Rough figures, taken from calculations and perturbed at random

compound & space group & case & functional & remark & (0/2−) thermodynamic transition level below the conduction band edge [eV] \\
\hline
monoclinic HfO2 & P21/c & Si on Hf's site next to Sr on Hf's site & approximate hybrid DFT (HSE06) & the host may rearrange around Si_Hf–Sr_Hf(0) & 4.34 \\